Machine-learning estimates, not calculations

[estimated r2SCAN+rVV10] CrSBr(001) (Pmmn) covered by Rb₂Se(110) (Fm-3m): work of separation = 0.27 J/m²
[estimated r2SCAN+rVV10] Mg₃Sb₂(10-11) (P-3m1) covered by AuZn(110) (Pm-3m) (remark: this method failed a lab check: work of separation): work of separation = 1.2 J/m²
[estimated r2SCAN+rVV10] GaP(110) (F-43m) covered by Pd₇Se₂(100) (P2₁/c) (remark: this method failed a lab check: work of separation): work of separation = 1.84 J/m²
[estimated r2SCAN+rVV10] PbF₂(110) (Fm-3m) covered by BaBiO₃(10-1) (C2/m): work of separation = 0.96 J/m²
[estimated r2SCAN+rVV10] CuAu(101) on Y2Si2O7(110) (thortveitite structure) (remark: this method failed a lab check: a work of adhesion's change between two substrates): work of separation = 0.89 J/m²
[estimated r2SCAN+rVV10] I41md NbP(101) on F-43m CuI(110) (remark: this method failed a lab check: work of separation): work of separation = 1.42 J/m²
[estimated r2SCAN+rVV10] BiInO₃(100) (Pna2₁) covered by ZnSe(110) (F-43m): work of separation = 1 J/m²
[estimated r2SCAN+rVV10] Pm-3n Mo3Ge(100) on Fm-3m Li2Te(110) (remark: this method failed a lab check: work of separation): work of separation = 1.05 J/m²
[estimated r2SCAN+rVV10] Ca(001) on Ga2O3(0001) (corundum structure) (remark: this method failed a lab check: a work of adhesion's change between two substrates): work of separation = 2.65 J/m²
[estimated r2SCAN+rVV10] Pd(111) (Fm-3m) covered by V₃Sn(111) (Pm-3n): work of separation = 4.57 J/m²
[estimated r2SCAN+rVV10] ScVO₄(101) (I4₁/amd) covered by VRh₃(100) (Pm-3m) (remark: this method failed a lab check: work of separation): work of separation = 1.7 J/m²
[estimated r2SCAN+rVV10] GdAlO₃(100) (Pnma) covered by Cs₂PtCl₆(110) (Fm-3m): work of separation = 1 J/m²
[estimated r2SCAN+rVV10] NaH(100) (Fm-3m) covered by BeO(10-10) (P6₃mc): work of separation = 0.44 J/m²
[estimated r2SCAN+rVV10] LuNbO₄(110) (C2/c) covered by ZnWO₄(111) (P2/c): work of separation = 1.08 J/m²
[estimated r2SCAN+rVV10] Cu(110) (Fm-3m) covered by WB(112) (I4₁/amd): work of separation = 3.34 J/m²
[estimated r2SCAN+rVV10] ThOSe(001) (P4/nmm) covered by MoSe₂(0001) (P6₃/mmc): work of separation = 0.28 J/m²
[estimated r2SCAN+rVV10] LaNi₂(111) (Fd-3m) covered by TaAs₂(20-1) (C2/m): work of separation = 2.4 J/m²
[estimated r2SCAN+rVV10] CuZn(110) on a TiSi-terminated Ti₅Si₃(10−11) (Mn5Si3 type) substrate (remark: this method has passed no lab check, and failed one on pairs that react): work of separation = 2.9 J/m²
[estimated r2SCAN+rVV10] Rb₂PtS₂(001) (Immm) covered by MgWO₄(110) (P2/c): work of separation = 0.59 J/m²
[estimated r2SCAN+rVV10] Ba₃P₁₄(010) (P2₁/c) covered by Hf₂S(10-12) (P6₃/mmc) (remark: this method failed a lab check: work of separation): work of separation = 2.1 J/m²
[estimated r2SCAN+rVV10] CaO(100) (Fm-3m) covered by Lu₂Ti₂O₇(110) (Fd-3m): work of separation = 1.37 J/m²
[estimated r2SCAN+rVV10] RuP₂(010) (Pnnm) covered by Pt₂B(0001) (P6₃/mmc) (remark: this method failed a lab check: work of separation): work of separation = 3.26 J/m²
[estimated r2SCAN+rVV10] CuPd(110) on a SiO₂(001) (α-cristobalite structure) substrate (remark: this method failed a lab check: a work of adhesion's change between two substrates): work of separation = 1.58 J/m²
[estimated r2SCAN+rVV10] Nb₅Se₄(110) (I4/m) covered by TaB₂(10-12) (P6/mmm): work of separation = 2.05 J/m²